Predictions of a model fitted to DFT for possibly hypothetical materials (not calculations).

With ML-hybrid DFT (HSE06), we obtain for calcium indium oxide (Cmcm) a high-frequency dielectric constant of 3.99. Calculations on Na3Mg3Ga3Pb2F22 (P-31c) with ML-r2SCANh yield a high-frequency dielectric constant of 2.22. Calculations on BaGeAl2Se6 (P1) with ML-DFT (r2SCAN) yield a high-frequency dielectric constant of 5.83. With ML-DFT (r2SCAN), we obtain for VSn3Bi7O19 (P63/mmc) a high-frequency dielectric constant of 5.64. Calculations on AlAsO4 (P-43m) with ML-r2SCAN and HSE06 yield a high-frequency dielectric constant of 2.19. Calculations on Sm4Bi2O9 (P1) with ML-hybrid DFT (HSE06) yield a high-frequency dielectric constant of 4.01. With ML-hybrid DFT (HSE06), we obtain for CaUO4 (R-3m) a high-frequency dielectric constant of 4.87. With ML-DFT (r2SCAN), we obtain for K3AlTe3 (P21/c) an optical dielectric constant calculated with r2SCAN of 4.13.